Rough figures, taken from calculations and perturbed at random

| Compound | Space group | Case | Theory | Remark | Result |
|---|---|---|---|---|---|
| zinc-blende CdTe | - | interstitial Au carrying total charge +1 | approximate r2SCAN | - | migration enthalpy (in all three dimensions) 0.59 eV |
| rhombohedral LiTaO3 | - | La atom at an interstitial site, q = +3 | approximate r2SCAN | - | migration barrier (within the (0 0 1) plane) 4.77 eV |
| Al2O3 | R-3c | interstitial Sb diffusion, corundum, charge -1 | approximate HSE06 | In r2SCAN a form with the displaced host atom further from the guest, or the host further rearranged, lies up to 0.2 eV below the lowest compact form | energy barrier for diffusion (excluding formation) (in all three dimensions) 1.24 eV |
| GaAs | - | Ni atom at an interstitial site in charge state +1, zinc-blende, unpaired electrons: 1 | approximate r2SCAN | - | migration barrier (in all three dimensions) 0.44 eV |
| InP | - | interstitial Sb atoms [+1], zinc-blende | approximate r2SCAN | - | hopping barrier for long-range diffusion (in all three dimensions) 1.2 eV |
| wurtzite BeO | - | +2 state of diffusing Zn interstitials | approximate r2SCAN | - | hopping barrier for long-range diffusion (within the (0 0 1) plane) 1.21 eV |
| MoS2 | P63/mmc | interstitial Cu with charge +1, bulk 2H | approximate HSE06 | - | migration barrier (within the (0 0 1) plane) 0.25 eV |
| GaSb | F-43m | interstitial Na diffusion, zinc-blende, charge +1 | approximate r2SCAN | - | diffusion barrier (in all three dimensions) 0.86 eV |
| ZrO2 | - | O-site S with an adjacent O vacancy with charge +2, monoclinic | approximate r2SCAN | - | migration energy (within the (1 0 0) plane) 2.36 eV |
| Ru | - | O interstitial, hcp | approximate r2SCAN | - | migration barrier (along [0 0 1]) 0.9 eV |
| YOF | - | Zr on the Y site paired with a Y vacancy in charge state -2, rhombohedral | approximate HSE06 | In r2SCAN the search met a form with two or more host atoms on other elements' sites, 3.0 eV under the path's top | diffusion barrier (within the (0 0 1) plane) 2.74 eV |
| LaAlO3 | R-3c | Fe migration by the interstitial mechanism, rhombohedral, charge 0 | approximate HSE06 | At the highest saddle the closed shell isn't the lowest electronic state; If the spin changes on the way, to 2 unpaired electrons, the barrier in r2SCAN could be as low as 1.96 eV; If the spin changes on the way, to 2 unpaired electrons, the barrier in HSE06 could be as low as 1.80 eV | long-range migration barrier (in all three dimensions) 2.55 eV |